Estimates for ideal, clean interfaces

P4/mmm manganese aluminum (001)/Fm-3m silver (110) stack | ML-predicted r2SCAN+rVV10 | interfacial work of separation: 2.71 J/m^2
Pm-3m LiTl (110)/P6/mmm tantalum diboride (10-11) stack | ML-predicted r2SCAN+rVV10 | interfacial work of separation: 1.72 J/m^2
vanadium (110) on a rock salt-structured tantalum carbide (110) substrate | ML-predicted r2SCAN+rVV10 (remark: this method has passed no lab check, and failed one on pairs that react) | interfacial work of separation: 5.59 J/m^2
P6_3/mmc Pt2B (10-10)/P6_3/mmc Ti2AlC (0001) stack | ML-predicted r2SCAN+rVV10 | interfacial work of separation: 5.43 J/m^2
Pm-3m lanthanum tristannide (111)/P6_3/mmc Zr2InN (0001) stack | ML-predicted r2SCAN+rVV10 | interfacial work of separation: 3.34 J/m^2
Pm-3m LuMg(100) on Pm-3m BaNbO3(100) | ML-predicted r2SCAN+rVV10 | interfacial work of separation: 2.51 J/m^2
Fm-3m silver (110)/P4_2/ncm gold(I) bromide (001) stack | ML-predicted r2SCAN+rVV10 (remark: this method failed a lab check: work of separation) | interfacial work of separation: 0.59 J/m^2
P6_3/mcm Hf5Al3N (10-10)/Pm-3m ScPt (110) stack | ML-predicted r2SCAN+rVV10 | interfacial work of separation: 3.31 J/m^2
Fm-3m palladium (111)/Pm-3n niobium-tin (111) stack | ML-predicted r2SCAN+rVV10 | interfacial work of separation: 4.5 J/m^2
Pnma nickel monosilicide (001)/P4/mmm TaRu (101) stack | ML-predicted r2SCAN+rVV10 | interfacial work of separation: 4.14 J/m^2
Fm-3m Pt(100) on P-3m1 Sb2Te(0001) | ML-predicted r2SCAN+rVV10 | interfacial work of separation: 2.5 J/m^2
P-6m2 tantalum nitride (11-20)/P-3m1 BaMg2Bi2 (0001) stack | ML-predicted r2SCAN+rVV10 (remark: this method failed a lab check: work of separation) | interfacial work of separation: 2.21 J/m^2